Estimated by a model fitted to DFT

At the ML-estimated HSE06 level, the Zn-W pair (Zn_Ga–W_Ga) in alpha-GaN (remark: shallow levels aren't counted) shows a donor level (+/0) above Ev of 2.36 eV.

At the ML-estimated HSE06 level, the Sn-S pair (Sn_In–S_O) in ZnGaInO4 (space group P2/m, no. 10) (ordered arrangement of the alloy atoms) shows a binding energy of the complex for EF at the VBM (isolated defects minus complex) of -1.53 eV.

According to ML-estimated HSE06, Mn on Al's site next to interstitial H in wurtzite AlN (space group P63mc) has a binding energy of the complex for neutral defects (isolated defects minus complex) of 3.09 eV.

At the ML-estimated HSE06 level, the W-Ti pair (W_Hf–Ti_Hf) in ZrHfO4 (space group Pc, no. 7) (ordered arrangement of the alloy atoms) shows a binding energy of the complex for EF at the CBM (isolated defects minus complex) of -0.86 eV.

At the ML-estimated HSE06 level, the H-F pair (H_i–F_i) in cubic GaAs shows a binding energy of the complex for neutral defects (isolated defects minus complex) of 2.2 eV.

According to estimated HSE06, Si-vacancy-assisted migration of Si-site Zn in diamond-cubic Si (neutral) has a migration barrier of 1.51 eV.

According to ML-HSE06, the vacancy-Mg pair (Va_Zr–Mg_Zr) in monoclinic ZrO2 (space group P21/c, no. 14) has a binding energy of the complex for Mg_Zr^× + Va_Zr^× → (Mg_Zr-Va_Zr)^× (isolated defects minus complex) of 1.14 eV.

At the surrogate HSE06 level, the F-C pair (F_i–C_B) in h-BN (space group P63/mmc, no. 194) shows a binding energy of the complex for EF at the VBM (isolated defects minus complex) of -0.76 eV.

According to ML-HSE06, the F-Ba pair (F_C–Ba_C) in 4H-SiC (space group P63mc, no. 186) (remark: shallow levels aren't counted) has a transition level (5+/3+) below Ec of 3.14 eV.

At the ML-estimated HSE06 level, F on O's site next to P on O's site in anatase TiO2 (space group I41/amd) shows a binding energy of the complex for F_O^• + P_O′ → (F_O-P_O)^× (isolated defects minus complex) of 0.2 eV.

At the ML-HSE06 level, Cl on S's site next to interstitial Cr in zinc-blende ZnS (space group F-43m) shows a binding energy of the complex for neutral defects (isolated defects minus complex) of 0.9 eV.

According to ML-HSE06, the vacancy-Li pair (Va_Hf–Li_Hf) in monoclinic HfO2 (space group P21/c, no. 14) (remark: shallow levels aren't counted) has a transition level (3-/4-) below Ec of 3.14 eV.

According to surrogate HSE06, the Re-I pair (Re_Si–I_N) in sinoite (Si2N2O) has a binding energy of the complex for I_N^× + Re_Si′ → (I_N-Re_Si)′ (isolated defects minus complex) of 1.85 eV.

According to surrogate HSE06, the S-Pt pair (S_C–Pt_C) in C (space group Fd-3m, no. 227) has a binding energy of the complex for EF at the CBM (isolated defects minus complex) of 3.29 eV.

According to surrogate r²SCAN, Ag_i migration in θ-Al2O3 (neutral) has a migration barrier of 0.19 eV.

According to ML-HSE06, La on Y's site next to Zn on Y's site in cubic Y2O3 (space group Ia-3) (remark: shallow levels aren't counted) has an acceptor level (0/-) above Ev of 1.12 eV.